These calculated values have been blurred a little, so none is exact

{"formula": "4H-SiC", "sg": "P63mc", "case": "Ga on Si's site next to Ge on Si's site", "xc": "approximate DFT-HSE06", "remark": "Ga_Si–Ge_Si(+1) may not be converged; at or just beyond a band edge in HSE06", "(+1/0) defect level above the top of the valence band [eV]": -0.04}
{"formula": "sinoite (Si2N2O)", "case": "B_Si–H_i", "xc": "approximate DFT-HSE06", "pairing energy (isolated defects minus complex) for B_Si′ + H_i^• -> (B_Si-H_i)^× [eV]": 1.66}
{"formula": "α-Al2O3", "case": "Ga_Al–N_O", "xc": "approximate DFT-HSE06", "pairing energy (isolated defects minus complex) for Ga_Al^× + N_O^••• -> (Ga_Al-N_O)^••• [eV]": 0.48}
{"formula": "Ga1 N1", "case": "Zn_Ga–Ga_i", "xc": "approximate DFT-HSE06", "remark": "Zn_Ga–Ga_i(+2) has rearranged away from the named sites", "pairing energy (isolated defects minus complex) for p-type limit, E_F = E_v [eV]": 3.37}
{"formula": "rhombohedral LaAlO3", "case": "Si interstitial migration, charge state +4", "xc": "approximate DFT-r2SCAN", "remark": "r2SCAN's barrier changed by +0.31 eV from the smaller supercell to the larger, so it may not be converged in the cell's size", "3D migration energy barrier E_m [eV]": 0.96}
{"formula": "Hf1 O4 Zr1", "sg": "Pc", "case": "La_Zr–La_Zr, an ordered alloy", "xc": "approximate DFT-HSE06", "remark": "La_Zr–La_Zr(0) has rearranged away from the named sites; the host may rearrange around La_Zr–La_Zr(0)", "pairing energy (isolated defects minus complex) for neutral pair from neutral constituents [eV]": 1}
{"formula": "Mg1 O1", "case": "V_O–V_O", "xc": "approximate DFT-HSE06", "(+3/+2) defect level above the top of the valence band [eV]": 2.19}
{"formula": "CuAu-type InGaAs2", "case": "C_As–Te_As, an ordered alloy", "xc": "approximate DFT-HSE06", "pairing energy (isolated defects minus complex) for C_As′ + Te_As^• -> (C_As-Te_As)^× [eV]": 0.19}
{"formula": "zinc-blende ZnS", "case": "Al_Zn–V_S", "xc": "approximate DFT-HSE06", "pairing energy (isolated defects minus complex) for n-type limit, E_F = E_c [eV]": 0.73}
{"formula": "ZnSe", "sg": "F-43m", "case": "Mg migration by the vacancy mechanism, zinc-blende, on Zn's site, paired with a vacancy of Zn, charge -2", "xc": "approximate DFT-HSE06", "3D migration energy barrier E_m [eV]": 1.45}
{"formula": "C", "sg": "Fd-3m", "case": "interstitial C next to interstitial C", "xc": "approximate DFT-HSE06", "pairing energy (isolated defects minus complex) for C_i^× + C_i^× -> (C_i-C_i)^× [eV]": 6.69}
{"formula": "monoclinic HfO2", "sg": "P21/c", "case": "Sn on Hf's site next to interstitial O", "xc": "approximate DFT-HSE06", "pairing energy (isolated defects minus complex) for Fermi level at the host's own trapped hole's level [eV]": 0.25}
{"formula": "Si", "case": "point defect Pd_Si", "xc": "approximate DFT-HSE06", "(0/-1) defect level above the top of the valence band [eV]": 1.09}
{"formula": "Ga1 In1 O4 Zn1", "sg": "P2/m", "case": "Li_Zn–Li_Zn, an ordered alloy", "xc": "approximate DFT-HSE06", "pairing energy (isolated defects minus complex) for Li_Zn′ + Li_Zn′ -> (Li_Zn-Li_Zn)′′ [eV]": -0.51}
{"formula": "α-quartz SiO2", "case": "Mg_Si–H_i", "xc": "approximate DFT-HSE06", "remark": "Mg_Si–H_i(-3) is lower with its parts further apart; the host may rearrange around Mg_Si–H_i(-3); Mg_Si–H_i(-3) may not be converged", "pairing energy (isolated defects minus complex) for n-type limit, E_F = E_c [eV]": -1.28}
{"formula": "monoclinic ZrO2", "sg": "P21/c", "case": "Cl on O's site next to N on O's site", "xc": "approximate DFT-HSE06", "remark": "Cl_O–N_O(+5) may not be converged", "(+5/+3) defect level above the top of the valence band [eV]": 1.22}
{"formula": "Ga1 P1", "case": "diffusion of the Zn_Ga-V_Ga complex, charge state -4", "xc": "approximate DFT-r2SCAN", "remark": "The guest and the vacancy have formal charges of one sign, so they may repel, and be kept together only by the definition", "3D migration energy barrier E_m [eV]": 1.79}
{"formula": "β-Si3N4", "sg": "P63/m", "case": "Al_Si–C_Si", "xc": "approximate DFT-HSE06", "(-1/-2) defect level above the top of the valence band [eV]": 4.74}
{"formula": "monoclinic Ga2O3", "case": "Si_Ga–V_O", "xc": "approximate DFT-HSE06", "remark": "Si_Ga–v_O(+3) has rearranged away from the named sites", "(+3/+1) defect level above the top of the valence band [eV]": 3.45}
{"formula": "cubic Y2O3", "case": "V_O–V_O", "xc": "approximate DFT-HSE06", "remark": "at or just beyond a band edge in HSE06", "(-1/-3) defect level above the top of the valence band [eV]": 5.58}
{"formula": "alpha-SnO", "case": "In_Sn–N_O", "xc": "approximate DFT-HSE06", "(0/-1) defect level above the top of the valence band [eV]": 0.05}
{"formula": "Cd1 Te1", "case": "Ga_Cd–H_i", "xc": "approximate DFT-HSE06", "pairing energy (isolated defects minus complex) for Ga_Cd^• + H_i′ -> (Ga_Cd-H_i)^× [eV]": 0.67}
{"formula": "O1 Zn1", "case": "Ga_Zn–Na_Zn", "xc": "approximate DFT-HSE06", "remark": "a level of Na_Zn may be missing", "pairing energy (isolated defects minus complex) for Ga_Zn^• + Na_Zn′ -> (Ga_Zn-Na_Zn)^× [eV]": 0.82}
{"formula": "argutite (GeO2)", "case": "Ga_Ge–N_O", "xc": "approximate DFT-HSE06", "pairing energy (isolated defects minus complex) for Ga_Ge′ + N_O′ -> (Ga_Ge-N_O)′′ [eV]": -0.9}
{"formula": "Ge", "case": "Sb_Ge–V_Ge", "xc": "approximate DFT-HSE06", "(-2/-3) defect level below the bottom of the conduction band [eV]": 0.62}
{"formula": "zinc-blende SiGe", "case": "H_i–O_i, an ordered alloy", "xc": "approximate DFT-HSE06", "pairing energy (isolated defects minus complex) for neutral pair from neutral constituents [eV]": 0.23}
{"formula": "bixbyite In2O3", "sg": "Ia-3", "case": "Si on In's site next to a vacancy of O", "xc": "approximate DFT-HSE06", "pairing energy (isolated defects minus complex) for neutral pair from neutral constituents [eV]": 0.39}
{"formula": "MoS2", "sg": "P63/mmc", "case": "As migration by the interstitial mechanism, bulk 2H, charge +1, unpaired electrons: 2", "xc": "approximate DFT-r2SCAN", "remark": "r2SCAN's barrier changed by -0.21 eV from the smaller supercell to the larger, so it may not be converged in the cell's size; If the spin changes on the way, to 0 unpaired electrons, the barrier in r2SCAN could be as low as 0.26 eV; If the spin changes on the way, to 0 unpaired electrons, the barrier in HSE06 could be as low as 0.18 eV", "ΔE_m for migration in the (0 0 1) plane [eV]": 0.89}
{"formula": "Al1 N1", "case": "Ca_Al–Zr_Al", "xc": "approximate DFT-HSE06", "pairing energy (isolated defects minus complex) for Ca_Al′ + Zr_Al^• -> (Ca_Al-Zr_Al)^× [eV]": 0.6}